Machine-learning estimates, not calculations

Calculations on I4/mcm Ta5Si3(110) on top of Pm-3m ScPt3(110) with surrogate r2SCAN+rVV10 yield a W_sep of 4.78 J/m². With surrogate r2SCAN+rVV10, we obtain for Fd-3m Ti2C(100) on top of Pnma GeS(100) (remark: this method failed a lab check: work of separation) a W_sep of 2.16 J/m². Calculations on HfSi2(111) covered by Pd(001) with surrogate r2SCAN+rVV10 (remark: this method has passed no lab check, and failed one on pairs that react) yield a W_sep of 4.43 J/m². Calculations on Fd-3m Ti2C(110) on top of P6/mmm NbB2(10-11) with surrogate r2SCAN+rVV10 yield a W_sep of 4.11 J/m². Calculations on Fm-3m RbF(100) on top of P-4m2 InGaSb2(001) [zincblende (100)] with surrogate r2SCAN+rVV10 yield a W_sep of 0.41 J/m². Calculations on Fd-3m YRh2(110) on R-3c GaF3(01-12) with surrogate r2SCAN+rVV10 (remark: this method failed a lab check: work of separation) yield a W_sep of 1.95 J/m². Calculations on Fm-3m Co(110) on top of Fd-3m Ca2Ta2O7(110) with surrogate r2SCAN+rVV10 (remark: this method failed a lab check: work of separation) yield a W_sep of 0.94 J/m². Calculations on Pm-3m SrHg(111) on top of Pm-3m ScPt(111) with surrogate r2SCAN+rVV10 yield a W_sep of 2.04 J/m². With surrogate r2SCAN+rVV10, we obtain for Cmcm ZrSi2(010) on top of R-3m KLaO2(10-14) (remark: this method failed a lab check: work of separation) a W_sep of 2.08 J/m². Calculations on Fm-3m HoTe(100) on Fm-3m Th(110) with surrogate r2SCAN+rVV10 yield a W_sep of 1.4 J/m². With surrogate r2SCAN+rVV10, we obtain for P-3m1 SrZn2As2(10-11) on top of Ibam Ba2ZnAs2(110) a W_sep of 0.64 J/m². With surrogate r2SCAN+rVV10, we obtain for I-42d CuInSe2(101) on top of Fd-3m Ge(111) a W_sep of 1.16 J/m².